A fitted model's guesses (not simulated directly):

Crystal  Symmetry  System  Functional  Remark  ε(+1/0) − Ev [eV]
monoclinic CuGaSe3Zn  Cm  Si-on-Ga substitution  ML-r2SCAN with HSE06 band edges  further charges may be stable  1.2